Predictions of a model fitted to DFT for known or invented materials (not simulated directly):

Crystal; Symmetry; Case; Functional; Surface formation energy [J/m2]
ZnNi3S4; P3m1; (0001) surface; ML-r2SCAN+rVV10; 0.65
Ir₃Si; Cmcm, no. 63; (100) surface plane; ML-r2SCAN+rVV10; 2.83
Ag₁₂Te₃Se₂O₂; Cmcm, no. 63; (130) surface plane; ML-r2SCAN+rVV10; 0.51
CaLu5Zn2; Immm; (112) surface; ML-r²SCAN; 1.07